At the ML-r2SCAN+rVV10 level, the (101) surface of Sc2SnO in I41/amd shows a WF of 3.47 eV.
According to ML-r2SCAN+rVV10 with HSE06 band edges, a Li₂O(111) (Fm3̄m)/MgPdF₆(011̄2) (R3̄) junction has a valence-band edge of Li₂O above that of MgPdF₆ of 2.65 eV.
According to ML-PBEsol, an InLuPt₂(001) slab in Pnma has a WF of 4.18 eV.
According to ML-r²SCAN, a-Ge₂₄.₅₇W₅.₉₈Ga₀.₉₄O₆₈.₅ (remark: a learned potential made the glass) has a static relative permittivity of 6.44.